Sc4NbN5(20-21) slab in P63/mmc / ML-r2SCAN meta-GGA / surface energy: 2.29 J/m²
ruthenium aluminide (110) on top of rutile-type silica (100) / ML-r2SCAN+rVV10 with HSE06 band edges / electron barrier: 2.64 eV